Please note that all values here are machine-learned estimates of the indicated method's results, not actual calculations or measurements. Some random noise has been added.

Entry for the Li_i–Bi_O pair in beta-Ga2O3: estimated HSE06 binding energy (> 0 is attractive) for neutral pair from neutral constituents = 1.36 eV.
If estimated HSE06 is used for Si on S's site next to interstitial Ti in 2H-WS2 (P63/mmc), the resulting Eb (neutral pair from neutral constituents, positive if bound) is about 2.19 eV.
With estimated HSE06, the defect-pair binding energy for antimony substituting for S as a nearest neighbour of a vacancy on the S sublattice in 1L tungsten disulfide (remark: all defects neutral) is about 0.78 eV.
Based on estimated HSE06, the binding energy (positive if they attract) (between neutral defects) for a pair made of phosphorus incorporated on the arsenic sublattice and bismuth incorporated on the arsenic sublattice in zinc-blende aluminum arsenide is estimated at 0.2 eV.
At the estimated HSE06 level, the Eb for neutral pair from neutral constituents (energy released on pairing) for the Au–Si complex (Au_In–Si_P) in zinc-blende indium monophosphide is about 0.4 eV.
For the Br-F pair (Br_C–F_C) in 3C-SiC, the complex binding energy for neutral pair from neutral constituents (positive if bound) at the estimated HSE06 level of theory is 2.4 eV.
Using estimated HSE06, we find that the binding energy of the complex (neutral defects, positive means attraction) for the Liᵢ–Tiᵢ complex in 4H-silicon carbide is 1.10 eV.
The estimated HSE06 result for the pairing energy (neutral defects, positive if bound) of a complex of hydrogen at the carbon position and gold at an interstitial site in 4H-silicon carbide (P63mc, no. 186) is about 4.5 eV.
